Approximate values from a learned model (not simulated directly)

We ran ML-HSE06 on PtCu(AlO3)2 (space group P-1) and found that its estimated band gap is 3.0 eV. We ran ML-HSE06 on Li10Ca2Sn3Se7S3 (space group P21/c) and found that its estimated band gap is 2.1 eV. When MoNbKTe₄ (space group Pbcm) is calculated with ML-HSE06, the estimated band gap is 1.1 eV. We ran ML-HSE06 on Bi₂TeS₂ (space group R3m) and found that its estimated band gap is 1.2 eV. When Th₁₁H₃₁C₁₀N₃O₁₂ (space group P1̄) is calculated with ML-HSE06, the estimated band gap is 4.2 eV. We ran ML-HSE06 on ScMnMgO₄ (space group P4₁22) and found that its estimated band gap is 3.0 eV. We ran ML-DD-r2SCANH with spin-orbit coupling on Mn5Be3Zn2Te10 (space group Cm) and found that its estimated band gap is 2.3 eV. When RhPdCaO₆ (space group P312) is calculated with ML-HSE06, the estimated band gap is 1.0 eV. When Hf₆O₃N₆ (space group P2₁) is calculated with ML-HSE06+D3, the estimated band gap is 3.3 eV. When Ca9La5Cr3In3S16 (space group I-4m2) is calculated with ML-HSE06, the estimated band gap is 0.0 eV. We ran ML-HSE06+D3 on TlNHCl (space group P3̄m1) and found that its estimated band gap is 2.1 eV. When Li2AgI3 (space group I212121) is calculated with ML-HSE06, the estimated band gap is 4.1 eV. When Hf₂K₄Te₃S₃ (space group P1̄) is calculated with ML-HSE06, the estimated band gap is 1.8 eV. We ran ML-HSE06 on Co₂In₂Te₃Se₃ (space group P6₁) and found that its estimated band gap is 1.2 eV. When Tb₂Te₄O₁₁ (space group C2/c) is calculated with ML-HSE06 (remark: 4f levels left out), the estimated band gap is 4.6 eV. When Zn₂MgO₃ (space group Cmc2₁) is calculated with ML-DD-RSH-CAM with spin-orbit coupling, the estimated band gap is 5.2 eV. We ran ML-HSE06 on Bi₅Au₂Sr₄ (space group P2/m) and found that its estimated band gap is 0.0 eV. We ran ML-HSE06 on Ti₅Mg₄PbO₁₆ (space group Cm) and found that its estimated band gap is 3.8 eV. We ran ML-HSE06 on Ta2OsSi (space group Im-3) and found that its estimated band gap is 0.0 eV. We ran ML-HSE06 on Bi₃MgFr₂F₁₂ (space group R3̄m) and found that its estimated band gap is 0.0 eV. We ran ML-HSE06 on Mn3BeCr8Cu3Rh3Se22 (space group P-4m2) and found that its estimated band gap is 0.0 eV. We ran ML-HSE06 on ZnIrY₂Si₂ (space group R3̄m) and found that its estimated band gap is 0.0 eV. When CaZr2CN2 (space group P-3m1) is calculated with ML-HSE06, the estimated band gap is 0.0 eV. We ran ML-GW (G₀W₀@r2SCAN) on YBO₂Se (space group Cmc2₁) and found that its estimated band gap is 4.4 eV. We ran ML-HSE06 on Ca2InRe3Ge4 (space group P-4m2) and found that its estimated band gap is 0.0 eV. When Cd₆ZnMgS₈ (space group C2/m) is calculated with ML-DD-RSH-CAM with spin-orbit coupling, the estimated band gap is 2.6 eV. We ran ML-HSE06 on CuGa₄In₃Al₄Mg₂Se₉ (space group C2) and found that its estimated band gap is 1.2 eV. We ran ML-HSE06 on WAg₃Cl₂F₆ (space group C2/m) and found that its estimated band gap is 1.8 eV. When Sn₃Sc₂Te₂S₄ (space group P2₁/c) is calculated with ML-HSE06, the estimated band gap is 0.9 eV. When Tl2TeO6 (space group Pbcn) is calculated with ML-HSE06, the estimated band gap is 1.0 eV. When Cs4(OCN)Cl3 (space group I4mm) is calculated with ML-HSE06, the estimated band gap is 5.6 eV. When In2UCl6 (space group P21/c) is calculated with ML-HSE06, the estimated band gap is 3.0 eV.